Rough figures, taken from calculations and perturbed at random

α-Al2O3, C on O's site next to Ge on Al's site by approximate HSE06 (remark: C_O–Ge_Al(+7) can rearrange into a lower defect; C_O–Ge_Al(+7) is lower with its parts further apart; C_O–Ge_Al(+7) may not be converged; the host may rearrange around C_O–Ge_Al(+7); C_O(+6) may not be converged) => binding energy with the Fermi level at the valence band's top -3.32 eV
monoclinic HfO2, Y on the Hf site beside a Nb_Hf substitution by approximate HSE06 => pair binding energy at total charge -2 -0.15 eV
bulk 2H-MoS2, P on S's site next to Ta on Mo's site by approximate HSE06 => binding energy evaluated at mid-gap -0.94 eV
CaF2, Ca-site Sc with an adjacent Ca vacancy with charge -1, fluorite-type by approximate HSE06 => migration barrier (in all three dimensions) 2 eV
zinc-blende InP (F-43m), N on P's site next to Zn on In's site by approximate HSE06 => binding energy (positive if they attract) (between neutral defects) -0.15 eV
wurtzite GaN (P63mc), As on N's site next to Fe on Ga's site by approximate HSE06 => ε(+1/0) − E_V 1.38 eV
wurtzite AlN (P63mc), Ca_Al-Y_Al complex by approximate HSE06 => binding energy associated with Ca_Al(-1) + Y_Al(0) → Ca_Al–Y_Al(-1) -0.04 eV
bixbyite Y2O3, Al_Y-Ge_Y pair by approximate HSE06 (remark: some electrons of Al_Y–Ge_Y(-3) may be the host's own; some electrons of Ge_Y(-3) may be the host's own) => complex binding energy, Al_Y(0) + Ge_Y(-3) → Al_Y–Ge_Y(-3) 0.26 eV
hafnon (HfSiO4), Y_Hf substitution beside Al replacing a Si atom by approximate HSE06 => binding energy (positive if they attract) (Al_Si(-1) + Y_Hf(-1) → Al_Si–Y_Hf(-2)) -0.73 eV
β-Ga2O3, N occupying one O site as a nearest neighbour of the F-on-O substitution by approximate HSE06 (remark: F_O–N_O(+4) may not be converged) => reaction energy gain for F_O(+1) + N_O(+3) → F_O–N_O(+4) -0.97 eV
bulk hexagonal BN, N at a site normally held by B directly beside the Si-on-B substitution by approximate HSE06 => transition level above valence band (+2/+1) 1.12 eV
low quartz (SiO2), single Ga atom replacing Si immediately neighbouring N on the O sublattice by approximate HSE06 => transition level above valence band (0/-1) 2.65 eV
Hf0.5Zr0.5O2 in hafnia's polar orthorhombic form, with Hf and Zr in alternate (001) planes, first-neighbour pair formed by Y on the Zr sublattice and Mg substituting for Hf by approximate HSE06 => binding energy (positive if they attract) (Mg_Hf(-2) + Y_Zr(-1) → Mg_Hf–Y_Zr(-3)) 0.2 eV
diamond cubic Si (Fd-3m), Bi on Si's site next to a vacancy of Si by approximate HSE06 => binding energy (positive if they attract) (Bi_Si(+1) + v_Si(-1) → Bi_Si–v_Si(0)) 2.16 eV
hexagonal GeO2, complex of hafnium in place of one germanium atom and a V_O vacancy by approximate HSE06 => binding energy (Fermi level at mid-gap) 0.75 eV
SiGe (F-43m), interstitial S atom carrying total charge 0, ordered zinc-blende by approximate HSE06 (remark: The program warned of excitonic_instability at the lowest form or on the highest hop, so an electronic state may not be the lowest; At the highest saddle the closed shell isn't the lowest electronic state) => energy barrier for diffusion (excluding formation) (in all three dimensions) 2.14 eV